Surrogate-model predictions

rutile-type RuO2(101) on half-Heusler NbFeSb(110)
functional: estimated r2SCAN+rVV10
remark: this method failed a lab check: work of separation
work of separation: 3 J/m²

Fm-3m Cu(111) on Cmcm ScSi(010)
functional: estimated r2SCAN+rVV10
work of separation: 2.5 J/m²

cubic Co2MnGa(110) on cubic Fe(100)
functional: estimated r2SCAN+rVV10
work of separation: 4.6 J/m²

Tl(0001)/Si-terminated Mo3Si(110)
functional: estimated r2SCAN+rVV10
remark: this method has passed no lab check, and failed one on pairs that react
work of separation: 1.3 J/m²

hexagonal Ta3AlC2(0001) on tetragonal Hf3Te2(001)
functional: estimated r2SCAN+rVV10
work of separation: 1.7 J/m²

Ca(001) on GaN(10−10) (wurtzite structure)
functional: estimated r2SCAN+rVV10
remark: this method failed its lab check
work of separation: 2 J/m²

NaCl-type ThP(100) on chalcopyrite MgGeAs2(110)
functional: estimated r2SCAN+rVV10
remark: this method failed a lab check: work of separation
work of separation: 1.2 J/m²

hexagonal PtSb(10-10) on cubic TiN(100)
functional: estimated r2SCAN+rVV10
work of separation: 0.9 J/m²

Pb(111) on TaN(001) (rock salt structure)
functional: estimated r2SCAN+rVV10
remark: this method has passed no lab check, and failed one on pairs that react
work of separation: 1.2 J/m²

Sr(001)/C54-structured TiSi2(001)
functional: estimated r2SCAN+rVV10
remark: this method has passed no lab check, and failed one on pairs that react
work of separation: 1.4 J/m²

cubic TiN(100) on cubic GaP(100)
functional: estimated r2SCAN+rVV10
remark: this method failed a lab check: work of separation
work of separation: 0.9 J/m²

tetragonal NbRu(110) on D0a Cu3Al(021)
functional: estimated r2SCAN+rVV10
work of separation: 4 J/m²

Ti(0001) on LiCl(110) (rock salt structure)
functional: estimated r2SCAN+rVV10
remark: this method failed a lab check: a work of adhesion's change between two substrates
work of separation: 1 J/m²

orthorhombic RuSb2(010) on rhombohedral CuInO2(01-12)
functional: estimated r2SCAN+rVV10
work of separation: 1.3 J/m²

Pm-3m LaSn3(110) on F-43m BeS(110)
functional: estimated r2SCAN+rVV10
remark: this method failed a lab check: work of separation
work of separation: 0.8 J/m²

tetragonal Ti5Si4(001) on tetragonal Mo2N(001)
functional: estimated r2SCAN+rVV10
work of separation: 3.8 J/m²

tetragonal ZrH2(101) on P-Ti3AlC(111)
functional: estimated r2SCAN+rVV10
work of separation: 3.3 J/m²

Ni(001)/AlN(11−20)
functional: estimated r2SCAN+rVV10
remark: this method failed its lab check
work of separation: 2.5 J/m²

NaCl-type ThP(100) on cubic Ti2C(100)
functional: estimated r2SCAN+rVV10
work of separation: 2.3 J/m²

hexagonal MgB2(0001) on face-centered cubic Al(110)
functional: estimated r2SCAN+rVV10
work of separation: 3.3 J/m²

tetragonal Sn(100) on orthorhombic Cu2ZnSiS4(110)
functional: estimated r2SCAN+rVV10
remark: this method failed a lab check: work of separation
work of separation: 0.4 J/m²

tetragonal Mo2B(101) on α-Ga(001)
functional: estimated r2SCAN+rVV10
work of separation: 3.5 J/m²

P63/mmc AgCoO2(10-10) on I-42d AgAlS2(101)
functional: estimated r2SCAN+rVV10
work of separation: 1.1 J/m²

Cmmm Ta5B6(010) on P42/mnm CrO2(101)
functional: estimated r2SCAN+rVV10
work of separation: 2.7 J/m²